# A fitted model's guesses for materials that may not exist (not calculations)

formula	method	remark	Young's modulus E [GPa]
non-crystalline Ca72Mg16Ti12 (at.%)	ML-r²SCAN	a learned potential made the glass; the modulus is about 15% above a fully relaxed glass's	19.6
(Al2O3)0.439(SiO2)0.475(WO3)0.086 glass	ML-r2SCAN+rVV10	a learned potential made the glass	102